{"formula": "orthorhombic Sr2Ge(001) on hexagonal LaSeF(0001)", "xc": "ML-r2SCAN+rVV10 with HSE06 band edges", "valence offset (film less substrate) [eV]": 2.26}
{"formula": "1:2 ordered perovskite Ba3MgNb2O9(11-20) on rhombohedral Bi2Te2Se(0001)", "xc": "ML-r2SCAN+rVV10 with HSE06 band edges", "valence offset (film less substrate) [eV]": -1.86}
{"formula": "rhombohedral Bi2Te3(0001) on rhombohedral SnSb2Te4(0001)", "xc": "ML-r2SCAN+rVV10 with HSE06 band edges", "valence offset (film less substrate) [eV]": -0.63}
{"formula": "cubic InAs(100) on cubic BeSe(100), fit 2", "xc": "ML-r2SCAN+rVV10 with HSE06 band edges", "valence offset (film less substrate) [eV]": 0.94}
{"formula": "rhombohedral Sb2Te3(0001) on tetragonal SrO2(001)", "xc": "ML-r2SCAN+rVV10 with HSE06 band edges", "valence offset (film less substrate) [eV]": 1.41}
{"formula": "R-3m Bi2Te2Se(0001) on Ia-3 Gd2O3(110)", "xc": "ML-r2SCAN+rVV10 with HSE06 band edges", "remark": "4f levels left out", "valence offset (film less substrate) [eV]": 0.86}
{"formula": "tetragonal CuAlS2(110) on cubic Si(111), fit 2", "xc": "ML-r2SCAN+rVV10 with HSE06 band edges", "valence offset (film less substrate) [eV]": -1.27}
{"formula": "rhombohedral Bi2GeTe4(0001) on trigonal CaZn2As2(0001)", "xc": "ML-r2SCAN+rVV10 with HSE06 band edges", "valence offset (film less substrate) [eV]": -0.89}